At the ML-r2SCAN+rVV10 level, Rh(001) on a Ni₂Si(210) substrate (remark: this method failed a lab check) shows an equilibrium contact angle of 58 °.
According to ML-r2SCAN+rVV10, Be(0001) on a LiF(110) substrate (remark: this method failed a lab check) has an equilibrium contact angle of 139 °.